Machine-learning estimates, not calculations

Formula	Symmetry	Case	Theory	Remark	Result
GaSb	F-43m	vacancy-mediated P diffusion on the Ga sublattice, zinc-blende, doubly negative	surrogate r2SCAN	-	migration barrier 1.9 eV
wurtzite AlN	P63mc	Mg on Al's site next to interstitial N	surrogate HSE06	shallow levels aren't counted	(4−/2−) CTL above the VBM 5.42 eV
alpha-OSn	P4/nmm	N-Si pair (N_O–Si_O)	ML-HSE06	-	binding energy ((N_O-Si_O)^{5+} formed from N_O^{-} + Si_O^{4+} + 2 h⁺, energy cost of separating the pair) 2.05 eV
Al2O3	R-3c	interstitial P diffusion, corundum, singly positive	estimated r2SCAN	-	migration barrier 2.05 eV
HfO2	Pca21	interstitial As diffusion, polar orthorhombic, net charge 0	ML-estimated r2SCAN	-	migration barrier 1.2 eV
anatase O2Ti	I41/amd	Hf-Sc pair (Hf_Ti–Sc_Ti)	estimated HSE06	-	binding energy ((Hf_Ti-Sc_Ti)^{+} formed from Hf_Ti^{0} + Sc_Ti^{+}, energy cost of separating the pair) 0.03 eV
β-Ga2O3	C2/m	Li on Ga's site next to interstitial O	surrogate HSE06	shallow levels aren't counted	(+/2+) CTL above the VBM 0.85 eV
wurtzite GaN	P63mc	Mo on Ga's site next to interstitial H	ML-predicted HSE06	shallow levels aren't counted	(−/0) CTL above the VBM 3.1 eV